Rough figures, taken from calculations and perturbed at random.

In this work, the top of the highest hop in which the guest moves for Se migration by the vacancy mechanism in WS2 (P63/mmc, bulk 2H, on S's site, paired with a vacancy of S, charge 0) (remark: At the highest saddle the closed shell isn't the lowest electronic state; If the spin changes on the way, to 2 unpaired electrons, the barrier in r2SCAN could be as low as 3.18 eV; If the spin changes on the way, to 2 unpaired electrons, the barrier in HSE06 could be as low as 3.23 eV) at the approximate HSE level is about 3.12 eV.
Entry for migration of the Ca interstitial in cuprite Cu2O (q = +2): approximate r²SCAN migration barrier (in all three dimensions) = 0.1 eV.
Within approximate HSE, the energy relative to the main interface site (in place of Ge, in the interior of Ge) for Sn in place of Ge or Si at the interface of Ge on Si(110) (1.59×10¹⁴ per cm²) comes to 0.01 eV.
Result for diffusion of Mo-site Ge via Mo vacancies in bcc Mo, approximate r²SCAN level, activation energy of diffusion: about 4.4 eV.
The approximate r²SCAN value of the upper bound on the migration barrier (in all three dimensions) for migration of the Zr interstitial in ordered zinc-blende InGaAs2 (q = +2) is about 1.14 eV.
If you need the binding energy (positive if they attract) (Al_Si(-1) + F_O(+1) → Al_Si–F_O(0)) for Al incorporated on the Si sublattice complexed with F incorporated on the O sublattice (Al_{Si}–F_{O}) in sinoite (Si2N2O), approximate PBE0 gives 1.34 eV.
Note on a Bi2Se3/WS2 van der Waals heterostructure (remark: this method failed a lab check: barrier for holes): hole barrier from the lower sheet into the upper with approximate r2SCAN+rVV10 with HSE06 band edges is about 0.68 eV.
Note that the approximate r²SCAN binding energy (positive if they attract) (La_Zr(-1) + Sr_Zr(0) → La_Zr–Sr_Zr(-1)) for La incorporated on the Zr sublattice complexed with Sr incorporated on the Zr sublattice (La_{Zr}–Sr_{Zr}) in monoclinic ZrO2 (remark: the host may rearrange around La_Zr–Sr_Zr(-1); the host may rearrange around Sr_Zr(0)) is 1.1 eV.
Property: transition level above valence band (0/-1); system: a single vacancy complexed with an interstitial Li atom (V_{Si}–Li_{i}) in diamond cubic Si (remark: the atom fills the vacancy); approximate HSE value: about 0.27 eV.
[approximate HSE] The transition level above valence band (+2/0) for O incorporated on the P sublattice complexed with a P monovacancy (O_{P}–V_{P}) in zinc-blende GaP (F-43m) (remark: the host may rearrange around O_P–v_P(+2); the host may rearrange around O_P–v_P(0); O_P–v_P can rearrange into a lower defect) is about 0.64 eV.
As for an amorphous Ti0.50Si0.50 contact on Si (wide sample 6) with P in place of the Si atom at site 24 in the film (adjacent to 7 Ti and 2 Si), the shift of the electron barrier with approximate HSE06 (VASP, unrelaxed) comes out at -0.06 eV.
Using approximate r²SCAN, we find that the unrelaxed work of separation for crystalline ZrC/a-ZrO2, interfacial oxygen 4.5 nm⁻² (remark: a learned potential made the glass) is about 4.3 J/m².
Here the transition level above valence band (0/-2) for a vacancy of Sc next to interstitial H in cubic Sc2O3 (Ia-3) is given by approximate HSE as 0.91 eV.
When a P monovacancy complexed with an interstitial H atom (V_{P}–H_{i}) in zinc-blende GaP (F-43m) (remark: v_P–H_i can rearrange into a lower defect) is treated with approximate HSE, the transition level below conduction band (+2/0) is 1.3 eV.
When migration of the F interstitial in WC-type TaN (remark: In r2SCAN a form with the displaced host atom further from the guest, or the host further rearranged, lies up to 1.2 eV below the lowest compact form) is treated with approximate r²SCAN, the upper bound on the migration barrier (in all three dimensions) is 5.0 eV.
In the case of Be on Ga's site next to Si on Ga's site in wurtzite GaN (P63mc), the lowest energy found relative to the nearest pair (charge 0, 4.5 Å apart) from approximate r²SCAN is about 0.00 eV.
